Values estimated by a neural network for known or invented materials (not first-principles results):

ML-r2SCAN run on Sr4Pt3Se2O16 [P21/c] finished: vib. free energy (600 K) = -50 meV/atom
ML-r2SCAN+rVV10 run on PdP2S6 [R3] finished: vib. free energy (600 K) = -93 meV/atom
ML-r2SCAN+U run on CoAsO4 [C222_1] finished: vib. free energy (600 K) = -45 meV/atom
ML-r2SCAN run on RbNa3Ca2Pt2O12 [P2_1/c] finished: vib. free energy (600 K) = -75 meV/atom
ML-r2SCAN run on K2Pd(SeO4)2 [R3] finished: vib. free energy (600 K) = -78 meV/atom
ML-r2SCAN+rVV10 run on Ca3SnS4 [Pc] finished: vib. free energy (600 K) = -144 meV/atom
ML-r2SCAN run on PdAu2F8 [P21/c] finished: vib. free energy (600 K) = -108 meV/atom
ML-r2SCAN run on Ca(AsF6)F [P-1] finished: vib. free energy (600 K) = -70 meV/atom
ML-r2SCAN+rVV10 run on alpha-hafnium chloronitride finished: vib. free energy (600 K) = -89 meV/atom
ML-r2SCAN run on tribarium diantimonide [P-3m1] finished: vib. free energy (600 K) = -275 meV/atom
ML-r2SCAN+rVV10 run on Ca3In2As4 [P222_1] finished: vib. free energy (600 K) = -180 meV/atom
ML-r2SCAN run on AlIn3GaFe2 [P63/mmc] finished: vib. free energy (600 K) = -176 meV/atom
ML-r2SCAN run on BiInSeS2 [Pnma] finished: vib. free energy (600 K) = -185 meV/atom
ML-r2SCAN run on Cu2GeS3 [Imm2] finished: vib. free energy (600 K) = -134 meV/atom
ML-r2SCAN+rVV10 run on La2YScIn4Se8 [P-1] finished: vib. free energy (600 K) = -235 meV/atom
ML-r2SCAN run on V5InC2 [Immm] finished: vib. free energy (600 K) = -56 meV/atom